# Machine-learning estimates

With ML-r2SCAN, we obtain for a (010) slab of Cd2AlF7 [Pnma] an ionisation energy of 8.9 eV. With ML-r2SCAN, we obtain for a (301) slab of LiSn(NH2)3 [P2_1/c] an ionisation energy of 4.6 eV. Calculations on Ba2Mg4IrPd [Amm2] with ML-r2SCAN yield a K_0 of 36 GPa. Calculations on Si2N2O(110) [Cmc2_1] contacted by Pt3Si(10-1) [C2/m] with ML-r2SCAN+rVV10 with HSE06 band edges (remark: this method failed a lab check) yield an n-type Schottky barrier of 4.5 eV. With ML-r2SCAN, we obtain for a (112) slab of NbWLa6 [P4/mmm] a workfunction of 2.9 eV. With ML-r2SCAN, we obtain for a (221) slab of Ni9GaSi2 [P4/mmm] a workfunction of 4.8 eV. With ML-r2SCAN, we obtain for a neutral O vacancy in MgZnSnO4 [Pbam] (O-rich) a defect formation enthalpy ΔH_f of 4.5 eV. Calculations on Rb2HgO2(001) [I4/mmm]/CaUO4(01-12) [R-3m] with ML-r2SCAN+rVV10 with HSE06 band edges yield a VBO (film relative to the substrate) of 2.1 eV. With ML-r2SCAN, we obtain for a neutral copper-site vacancy (VCu) in CuAl3P2Se2 [P-4m2] (Cu-rich) a defect formation enthalpy ΔH_f of 0.4 eV. Calculations on HgLa2O4 [Pnma] with ML-r2SCAN yield a conduction-band effective mass of 1.1 m0. With ML-r2SCAN+U, we obtain for Sr2CuRhO5 [Cmc2_1] a predicted band gap E_g of 0.0 eV. Calculations on TiAl(101) on NaCl(110) (rock salt structure) with ML-r2SCAN+rVV10 with HSE06 band edges yield an n-type Schottky barrier of 1.7 eV. Calculations on CoSi(100) [P2_13]/ZnIn2Te4(001) [I-4], fit 2 with ML-r2SCAN+rVV10 (remark: this method failed a lab check) yield a separation work of 1.3 J/m2. Calculations on glassy (HfO2)0.824(Al2O3)0.124(B2O3)0.053 with ML-r2SCAN with HSE06's shift (remark: a learned potential made the glass; this method failed a lab check) yield a predicted Tauc band gap of 5.6 eV. With ML-r2SCAN, we obtain for Sr2AuAgIn2 [P-6m2] a K_0 of 43 GPa. With ML-r2SCAN, we obtain for glassy (GeO2)0.883(Ta2O5)0.117 (remark: a learned potential made the glass) a predicted E_gap (incl. tail states) of 3.9 eV. Calculations on NaDy(BH4)4 [Cmcm] with ML-HSE06 yield an ε_∞ of 2.4. With ML-r2SCAN+rVV10, we obtain for Rb2AlH4F [P4/mmm] a formation energy per atom of -0.9 eV per atom. Calculations on CsAcZnO3 [P2_1/m] with ML-r2SCAN (remark: without LO-TO splitting) yield a highest Γ-point phonon frequency of 599 cm^-1. Calculations on Ba2UTl2Te3S6 [P1] with ML-r2SCAN+rVV10 yield a conduction-band effective mass of 7 m0. With an ML model of the study of adsorption in HSE06 (starting from r2SCAN+rVV10's structures), we obtain for a (100) slab of Tl2AgMgBr5 [Cmc2_1] a CO adsorption energy (HSE06) of -0.1 eV. With ML-r2SCAN+U, we obtain for Ca2ZnWO6 [P21/c] a hole eff. mass of 2.6 m0. Calculations on the SrTiO3/KTa0.75Nb0.25O3 heterojunction, (001) orientation, at the in-plane lattice constant of KTaO3 with an ML model of a dielectric-dependent hybrid+SOC (remark: this method failed a lab check) yield a VBO (first layer relative to the second layer) of 0.4 eV. With ML-r2SCAN+rVV10 with HSE06 band edges, we obtain for NaCl(100) [Fm-3m] contacted by ThTe(110) [Pm-3m] (remark: this method failed a lab check) an n-type Schottky barrier of 1.0 eV.